Estimated by a model fitted to DFT

film of cubic Co₂MnGa(100) on cubic YB₆(110)
functional: surrogate r2SCAN+rVV10
ideal work of separation (W_sep): 4.15 J/m2

F-43m CdSe(110) on I4/mmm KrF2(101)
functional: surrogate r2SCAN+rVV10
ideal work of separation (W_sep): 0.32 J/m2

film of face-centered cubic Al(110) on tetragonal CdGeAs₂(100)
functional: surrogate r2SCAN+rVV10
remark: this method failed a lab check: work of separation
ideal work of separation (W_sep): 1.15 J/m2

film of orthorhombic ZnGeN₂(010) on trigonal GeO₂(10-10)
functional: surrogate r2SCAN+rVV10
ideal work of separation (W_sep): 2.91 J/m2

film of hexagonal GaS(0001) on orthorhombic InS(010)
functional: surrogate r2SCAN+rVV10
ideal work of separation (W_sep): 0.18 J/m2

Fm-3m Ni(100) on Im-3m Ta(110)
functional: surrogate r2SCAN+rVV10
ideal work of separation (W_sep): 5.23 J/m2

R-3 ZnPtF6(01-12) on R-3 ZnSnF6(01-12)
functional: surrogate r2SCAN+rVV10
ideal work of separation (W_sep): 1.04 J/m2

film of orthorhombic perovskite SrNbO₃(101) on monoclinic Al₂O₃(100)
functional: surrogate r2SCAN+rVV10
remark: this method failed a lab check: work of separation
ideal work of separation (W_sep): 1.81 J/m2

film of cubic Cs₂PtCl₆(110) on tetragonal LaOF(101)
functional: surrogate r2SCAN+rVV10
ideal work of separation (W_sep): 0.29 J/m2

film of γ-Ni(110) on cubic GeTe(100)
functional: surrogate r2SCAN+rVV10
remark: this method failed a lab check: work of separation
ideal work of separation (W_sep): 2.61 J/m2

film of Cu3Au-type NbIr₃(110) on C15 PrPt₂(110)
functional: surrogate r2SCAN+rVV10
ideal work of separation (W_sep): 4.68 J/m2

film of L12 VRh₃(111) on face-centered cubic Pt(111)
functional: surrogate r2SCAN+rVV10
ideal work of separation (W_sep): 5.16 J/m2

film of hexagonal Ho(0001) on face-centered cubic Al(100)
functional: surrogate r2SCAN+rVV10
ideal work of separation (W_sep): 2.62 J/m2

film of cubic CoGa(110) on cubic Li₂S(111)
functional: surrogate r2SCAN+rVV10
remark: this method failed a lab check: work of separation
ideal work of separation (W_sep): 0.49 J/m2

film of orthorhombic perovskite SrNbO₃(100) on cubic ZnSe(110)
functional: surrogate r2SCAN+rVV10
remark: this method failed a lab check: work of separation
ideal work of separation (W_sep): 1.03 J/m2

Ag(111) on Sr-ended SrSnO3(010) (orthorhombic perovskite structure)
functional: surrogate r2SCAN+rVV10
remark: this method failed a lab check: a work of adhesion's change between two substrates
separation work: 0.68 J/m2